Machine-learning estimates, not calculations

With ML-predicted hybrid DFT (HSE06), we obtain for the Ni_i–Cd_Mg complex in MgO a pair binding energy for Cd_Mg⁻¹ + Ni_i⁰ -> (Cd_Mg–Ni_i)⁻¹ (isolated defects minus complex) of 0.58 eV. Calculations on the Y_Zr–Se_O complex in HfO4Zr (Pc) (ordered alloy phase) with estimated hybrid DFT (HSE06) yield a pair binding energy for Se_O⁰ + Y_Zr⁻¹ -> (Se_O–Y_Zr)⁻¹ (isolated defects minus complex) of 0.08 eV. Calculations on the Sn_Ge–Au_Ge complex in Ge with ML-predicted hybrid DFT (HSE06) yield a pair binding energy for Au_Ge⁻¹ + Sn_Ge⁰ -> (Au_Ge–Sn_Ge)⁻¹ (isolated defects minus complex) of 0.18 eV. Calculations on the Mn_i–As_Si complex in Si with ML-predicted hybrid DFT (HSE06) yield a pair binding energy for As_Si⁺¹ + Mn_i⁺¹ -> (As_Si–Mn_i)⁺² (isolated defects minus complex) of -0.3 eV. With surrogate hybrid DFT (HSE06), we obtain for the Zr_B–N_B complex in h-BN a pair binding energy for N_B⁰ + Zr_B⁻¹ -> (N_B–Zr_B)⁻¹ (isolated defects minus complex) of 2.31 eV. With surrogate hybrid DFT (HSE06), we obtain for Al on Si's site next to Cl on C's site in 3C-SiC (F-43m) a pair binding energy for neutral pair from neutral constituents (isolated defects minus complex) of 3.36 eV. Calculations on the Fe_i–C_i complex in beta-Ga2O3 with ML-predicted hybrid DFT (HSE06) yield a pair binding energy for Fermi level in the middle of the gap (isolated defects minus complex) of -0.22 eV. Calculations on the F_i–Mg_Sn complex in tetragonal rutile O2Sn with estimated hybrid DFT (HSE06) yield a pair binding energy for Mg_Sn⁰ + F_i⁰ -> (Mg_Sn–F_i)⁰ (isolated defects minus complex) of 1.19 eV. With ML-hybrid DFT (HSE06), we obtain for Mg on C's site next to interstitial Ni in C (Fd-3m) a pair binding energy for neutral pair from neutral constituents (isolated defects minus complex) of 4.33 eV. With ML-predicted hybrid DFT (HSE06), we obtain for the Zr_Al–Zn_Al complex in AlN a pair binding energy for Fermi level at the valence band maximum (isolated defects minus complex) of 0.04 eV. Calculations on the Ca_Ga–Ag_In complex in GaInO4Zn (P2/m) (ordered alloy phase) with ML-hybrid DFT (HSE06) yield a pair binding energy for Ag_In⁻¹ + Ca_Ga⁻¹ -> (Ag_In–Ca_Ga)⁻² (isolated defects minus complex) of -0.1 eV. Calculations on the Co_i–Se_P complex in InP with ML-hybrid DFT (HSE06) yield a pair binding energy for Se_P⁺¹ + Co_i⁺¹ -> (Se_P–Co_i)⁺² (isolated defects minus complex) of -0.36 eV. With ML-estimated hybrid DFT (HSE06), we obtain for Fe on Zn's site next to Li on Zn's site in wurtzite ZnO (P63mc) a pair binding energy for neutral pair from neutral constituents (isolated defects minus complex) of 2.25 eV. With estimated hybrid DFT (HSE06), we obtain for the Ga_In–Be_In complex in bixbyite In2O3 a pair binding energy for neutral pair from neutral constituents (isolated defects minus complex) of 0.12 eV. With estimated hybrid DFT (HSE06), we obtain for the Te_O–I_O complex in monoclinic HfO2 a pair binding energy for I_O⁺¹ + Te_O⁰ -> (I_O–Te_O)⁺¹ (isolated defects minus complex) of 0.75 eV. Calculations on the Re_Ga–C_N complex in GaN with surrogate hybrid DFT (HSE06) yield a pair binding energy for C_N⁻¹ + Re_Ga⁺¹ -> (C_N–Re_Ga)⁰ (isolated defects minus complex) of 1.03 eV.